Estimated by a model fitted to DFT

## monoclinic zirconium(IV) oxide, vacancy–tin defect pair (V_Zr–Sn_Zr)
ML-estimated HSE06 results
pair binding energy (> 0 is attractive) for neutral pair from neutral constituents: 0.18 eV

## beta-gallium sesquioxide in C2/m, no. 12, vacancy–tungsten defect pair (V_O–W_Ga)
surrogate HSE06 results
pair binding energy (> 0 is attractive) for EF at midgap: -0.89 eV

## ZB indium monophosphide, sodium–antimony defect pair (Na_i–Sb_In)
ML-HSE06 results
pair binding energy (> 0 is attractive) for neutral pair from neutral constituents: -0.01 eV

## 2H-moly disulfide in P6_3/mmc, no. 194, beryllium–beryllium defect pair (Be_Mo–Be_Mo)
ML-estimated HSE06 results
pair binding energy (> 0 is attractive) for neutral pair from neutral constituents: 1.3 eV

## CuAu-type GaInAs2, lithium–silver defect pair (Li_Ga–Ag_Ga), atomically ordered alloy
ML-predicted HSE06 results
pair binding energy (> 0 is attractive) for EF at the VBM: 0.42 eV

## carbon in Fd-3m, no. 227, lithium–gallium defect pair (Li_i–Ga_C)
ML-HSE06 results
pair binding energy (> 0 is attractive) for EF at the CBM: 0.94 eV

## m-hafnium(IV) oxide, magnesium–boron defect pair (Mg_Hf–B_Hf)
estimated HSE06 results
pair binding energy (> 0 is attractive) for EF at midgap: 0.04 eV

## quartz (silicon(IV) oxide) in P3_221, no. 154, copper–scandium defect pair (Cu_i–Sc_Si)
ML-estimated HSE06 results
pair binding energy (> 0 is attractive) for EF at the CBM: -0.11 eV

## rutile (titanium(IV) oxide), zinc–magnesium defect pair (Zn_Ti–Mg_Ti)
ML-estimated HSE06 results
pair binding energy (> 0 is attractive) for (Mg_Ti–Zn_Ti)^{4-} from Mg_Ti^{2-} + Zn_Ti^{2-}: -0.26 eV

## hexagonal germanium(IV) oxide, nickel–copper defect pair (Ni_Ge–Cu_Ge)
ML-predicted HSE06 results
pair binding energy (> 0 is attractive) for (Cu_Ge–Ni_Ge)^{4-} from Cu_Ge^{2-} + Ni_Ge^{2-}: -1.36 eV

## beta-trisilicon tetranitride, hydrogen–yttrium defect pair (H_i–Y_Si)
estimated HSE06 results
pair binding energy (> 0 is attractive) for EF at the VBM: 0.62 eV

## h-boron nitride, silicon–iodine defect pair (Si_B–I_N)
ML-predicted HSE06 results
pair binding energy (> 0 is attractive) for (I_N–Si_B)^{+} from I_N^{+} + Si_B^{0}: 3.15 eV

## sphalerite-type cadmium(II) telluride, nitrogen–copper defect pair (N_i–Cu_Cd)
ML-HSE06 results
pair binding energy (> 0 is attractive) for (Cu_Cd–N_i)^{2+} from Cu_Cd^{0} + N_i^{2+}: 0.66 eV

## MgO in Fm-3m, Fe on Mg's site next to interstitial Co
surrogate HSE06 results
pair binding energy (> 0 is attractive) for (Fe_Mg–Co_i)^{2-} from Fe_Mg^{-} + Co_i^{-}: 0.78 eV

## bixbyite diindium trioxide in Ia-3, no. 206, vacancy–arsenic defect pair (V_O–As_In)
ML-predicted HSE06 results
pair binding energy (> 0 is attractive) for Fermi level at the host's own trapped hole's level: -0.82 eV

## indium gallium zinc oxide in P2/m, no. 10, lithium–iron defect pair (Li_In–Fe_In), atomically ordered alloy
ML-predicted HSE06 results
pair binding energy (> 0 is attractive) for (Fe_In–Li_In)^{0} from Fe_In^{0} + Li_In^{0}: 0.44 eV

## germanium-I, cobalt–arsenic defect pair (Co_i–As_Ge)
surrogate HSE06 results
pair binding energy (> 0 is attractive) for EF at midgap: -0.38 eV

## zinc-blende ZnSe, silicon–lithium defect pair (Si_Se–Li_Zn)
estimated HSE06 results
pair binding energy (> 0 is attractive) for neutral pair from neutral constituents: 0.45 eV

## diamond cubic elemental silicon, chromium–cobalt defect pair (Cr_i–Co_i)
ML-estimated HSE06 results
pair binding energy (> 0 is attractive) for (Co_i–Cr_i)^{+} from Co_i^{0} + Cr_i^{+}: 0.58 eV

## wurtzite zinc monoxide in P6_3mc, no. 186, lithium–indium defect pair (Li_i–In_Zn)
ML-predicted HSE06 results
pair binding energy (> 0 is attractive) for neutral pair from neutral constituents: -0.49 eV

## wurtzite GaN in P63mc, Ni on Ga's site next to Sn on Ga's site
ML-HSE06 results
pair binding energy (> 0 is attractive) for neutral pair from neutral constituents: 2.68 eV

## α-tin(II) oxide in P4/nmm, no. 129, carbon–vacancy defect pair (C_i–V_O)
ML-HSE06 results
pair binding energy (> 0 is attractive) for (V_O–C_i)^{2+} from V_O^{0} + C_i^{2+}: 1.55 eV

## 4H-carborundum, oxygen–yttrium defect pair (O_i–Y_C)
ML-predicted HSE06 results
pair binding energy (> 0 is attractive) for (Y_C–O_i)^{2+} from Y_C^{2+} + O_i^{0}: 1.82 eV

## cubic Y2O3 in Ia-3, C on Y's site next to C on Y's site
surrogate HSE06 results
pair binding energy (> 0 is attractive) for neutral pair from neutral constituents: 3.92 eV